Predictions of a model fitted to DFT for possibly hypothetical materials (not simulated directly):

Calculations on Fe(110) deposited on molybdenum disilicide-structured MoSi2(110) with ML-r2SCAN+rVV10 (remark: this method failed a lab check) yield a work of separation of 4.47 J/m².

With ML-r2SCAN+rVV10, we obtain for Pb(111) on LiF(001) (rock salt structure) (remark: this method failed a lab check) a work of separation of 0.25 J/m².

With ML-r2SCAN+rVV10, we obtain for CuPd(110) deposited on TaN-terminated TaN(0001) (ε-TaN type) (remark: this method failed a lab check) a work of separation of 2.38 J/m².

Calculations on AgMg(110) deposited on bismite-structured Bi2O3(010) with ML-r2SCAN+rVV10 (remark: this method failed a lab check) yield a work of separation of 0.90 J/m².

With ML-r2SCAN+rVV10, we obtain for TiN(001) deposited on X2 oxyorthosilicate-structured Y2SiO5(−111) (remark: this method failed a lab check) a work of separation of 1.16 J/m².

With ML-r2SCAN+rVV10, we obtain for Tl(0001) deposited on thortveitite-structured Sc2Si2O7(111) (remark: this method failed a lab check) a work of separation of 0.40 J/m².

Calculations on Ce(111) deposited on Ca-terminated orthorhombic perovskite-structured CaZrO3(010) with ML-r2SCAN+rVV10 (remark: this method failed a lab check) yield a work of separation of 1.38 J/m².

Calculations on Mo(110) deposited on orthorhombic perovskite-structured YAlO3(010) with ML-r2SCAN+rVV10 (remark: this method failed a lab check) yield a work of separation of 2.57 J/m².

Calculations on Pb(001) deposited on SiO2(111) (α-cristobalite type) with ML-r2SCAN+rVV10 (remark: this method failed a lab check) yield a work of separation of 0.37 J/m².

With ML-r2SCAN+rVV10, we obtain for Mo(110) deposited on molybdenum disilicide-structured MoSi2(110) (remark: this method failed a lab check) a work of separation of 4.92 J/m².

Calculations on RuAl(110) on LiNbO3(11−20) (lithium niobate structure) with ML-r2SCAN+rVV10 (remark: this method failed a lab check) yield a work of separation of 1.48 J/m².

With ML-r2SCAN+rVV10, we obtain for TiAl(101) deposited on antifluorite-structured Na2O(110) (remark: this method failed a lab check) a work of separation of 1.68 J/m².

With ML-r2SCAN+rVV10, we obtain for Re(0001) deposited on Pb-terminated tetragonal perovskite-structured PbTiO3(100) (remark: this method failed a lab check) a work of separation of 1.08 J/m².

With ML-r2SCAN+rVV10, we obtain for Tl(0001) deposited on C-terminated antiperovskite-structured Ti3AlC(001) (remark: this method failed a lab check) a work of separation of 1.40 J/m².

With ML-r2SCAN+rVV10, we obtain for Fe(110) on RhSi(110) (FeSi structure) (remark: this method failed a lab check) a work of separation of 3.85 J/m².

With ML-r2SCAN+rVV10, we obtain for Ru(0001) deposited on Ta-terminated ε-Fe2N-structured Ta2N(0001) (remark: this method failed a lab check) a work of separation of 6.31 J/m².

Calculations on Ba(110) deposited on Al-terminated 211 MAX-structured Nb2AlC(0001) with ML-r2SCAN+rVV10 (remark: this method failed a lab check) yield a work of separation of 1.63 J/m².

With ML-r2SCAN+rVV10, we obtain for Li(110) deposited on B-terminated rhombohedral MoB2-structured MoB2(0001) (remark: this method failed a lab check) a work of separation of 3.23 J/m².

Calculations on Ru(0001) deposited on molybdenum disilicide-structured WSi2(101) with ML-r2SCAN+rVV10 (remark: this method failed a lab check) yield a work of separation of 4.66 J/m².

Calculations on CuPd(110) deposited on anti-CdI2-structured Ta2C(01−11) with ML-r2SCAN+rVV10 (remark: this method failed a lab check) yield a work of separation of 3.81 J/m².

With ML-r2SCAN+rVV10, we obtain for Os(0001) on Hf-ended SrHfO3(101) (orthorhombic perovskite structure) (remark: this method failed a lab check) a work of separation of 1.62 J/m².

With ML-r2SCAN+rVV10, we obtain for Fe(110) on In2O3(110) (bixbyite structure) (remark: this method failed a lab check) a work of separation of 2.32 J/m².

Calculations on Cu3Au(111) deposited on X2 oxyorthosilicate-structured Y2SiO5(001) with ML-r2SCAN+rVV10 (remark: this method failed a lab check) yield a work of separation of 0.91 J/m².

With ML-r2SCAN+rVV10, we obtain for CuAu(101) deposited on bismite-structured Bi2O3(−101) (remark: this method failed a lab check) a work of separation of 0.75 J/m².

With ML-r2SCAN+rVV10, we obtain for Pd(111) deposited on fluorite-structured CoSi2(111) (remark: this method failed a lab check) a work of separation of 4.19 J/m².

Calculations on CuZn(110) deposited on rock salt-structured HfC(001) with ML-r2SCAN+rVV10 (remark: this method failed a lab check) yield a work of separation of 2.17 J/m².

With ML-r2SCAN+rVV10, we obtain for Na(110) deposited on orthorhombic perovskite-structured LaInO3(001) (remark: this method failed a lab check) a work of separation of 1.07 J/m².

Calculations on NiAl(110) on Mo2C(111) (ζ-Fe2N structure) with ML-r2SCAN+rVV10 (remark: this method failed a lab check) yield a work of separation of 3.02 J/m².

Calculations on Rh(111) deposited on Al-terminated 211 MAX-structured Ti2AlN(0001) with ML-r2SCAN+rVV10 (remark: this method failed a lab check) yield a work of separation of 5.07 J/m².

Calculations on Pt(111) on Zr-ended Zr2SnC(0001) (211 MAX structure) with ML-r2SCAN+rVV10 (remark: this method failed a lab check) yield a work of separation of 5.87 J/m².

With ML-r2SCAN+rVV10, we obtain for V(110) deposited on molybdenum disilicide-structured WSi2(101) (remark: this method failed a lab check) a work of separation of 4.71 J/m².

With ML-r2SCAN+rVV10, we obtain for Pt3Sn(111) deposited on rhombohedral trifluoride-structured AlF3(01−12) (remark: this method failed a lab check) a work of separation of 0.34 J/m².